ML-r2SCAN gives CuFe4Sn in F-43m an interband imaginary permittivity ε″ at 1.5 eV of 21.9. ML-r2SCAN predicts that Sr2Zn3Ge in Fmmm has an interband imaginary permittivity ε″ at 1.5 eV of 22.7. ML-r2SCAN predicts that CaPt2Ga2 in P4/nmm has an interband imaginary permittivity ε″ at 1.5 eV of 25.9. ML-r2SCAN predicts that Ge2MnS3 in P-3m1 has an interband imaginary permittivity ε″ at 1.5 eV of 8.8.